Calculated results with some random noise added

Compound; Space group; System; Theory; Result
ferroelectric orthorhombic hafnium oxide; -; carbon–magnesium defect pair (C(O)–Mg(Hf)); approximate HSE; pair binding energy (C(O)⁺ + Mg(Hf)²⁻ -> (C(O)–Mg(Hf))⁻, positive if bound) 0.98 eV
α-Al2O3; R-3c; C on Al's site; approximate HSE; (0/+) thermodynamic transition level above the valence band edge 4.77 eV